Ag2HgSiSe3S [Cm], (010) surface; ML-r²SCAN; specific surface energy 0.32 J/m²
SbBiO3 [R3c], (11-23) facet; ML-r²SCAN; specific surface energy 0.36 J/m²
Y6SbS5 [C2/m], (20-1) facet; ML-r²SCAN; specific surface energy 0.72 J/m²
VFe4Cu3 [R-3m], (10-11) surface; ML-r²SCAN; specific surface energy 2.17 J/m²
LiSr2IO6 [P31m], (10-10) facet; ML-r²SCAN; specific surface energy 0.81 J/m²
V6Mo5Cr [Cmmm], (010) facet; ML-r²SCAN; specific surface energy 2.78 J/m²
Li4BiInO6 [C2], (30-1) facet; ML-r²SCAN; specific surface energy 0.91 J/m²
ordered Hg0.25Cd0.75Se [I-42m], (110) facet; ML-r2SCAN+rVV10; specific surface energy 0.44 J/m²